Surrogate-model predictions

## I4/mcm Mo2B(101) on P-3m1 La2O3(01-11)
ML-estimated r²SCAN+rVV10 results
remark: this method failed a lab check: work of separation
W_sep: 1.87 J m-2

## molybdenum(100) on a hexagonal gallium nitride (10-10) substrate
ML-estimated r²SCAN+rVV10 results
remark: this method failed a lab check: work of separation
W_sep: 2.95 J m-2

## P-3m1 TiSe2(0001) on Pm-3n Mo3Si(111)
ML-estimated r²SCAN+rVV10 results
W_sep: 2.09 J m-2

## ZrPtGe(001) on a SrAg5(10-10) substrate
ML-estimated r²SCAN+rVV10 results
W_sep: 2.07 J m-2

## cadmium tin phosphide (100) on a tin(IV) fluoride (001) substrate
ML-estimated r²SCAN+rVV10 results
W_sep: 0.38 J m-2

## trititanium aluminide (10-10) on a zirconium disilicide (001) substrate
ML-estimated r²SCAN+rVV10 results
W_sep: 3.81 J m-2

## Cmmm Nb5B6(010) on P4/mmm TaRu(101)
ML-estimated r²SCAN+rVV10 results
W_sep: 4.54 J m-2

## LaZn5(10-10) on a ZrRu(100) substrate
ML-estimated r²SCAN+rVV10 results
W_sep: 3.93 J m-2

## NdMg2(111) on a cubic zirconia(111) substrate
ML-estimated r²SCAN+rVV10 results
remark: this method failed a lab check: work of separation
W_sep: 1.41 J m-2

## TmTl(111) on a TaIr3(111) substrate
ML-estimated r²SCAN+rVV10 results
W_sep: 3.39 J m-2

## technetium(10-11) on a platinum(110) substrate
ML-estimated r²SCAN+rVV10 results
W_sep: 5.24 J m-2

## germanium monosulfide (100) on a magnesium hydride (101) substrate
ML-estimated r²SCAN+rVV10 results
W_sep: 0.35 J m-2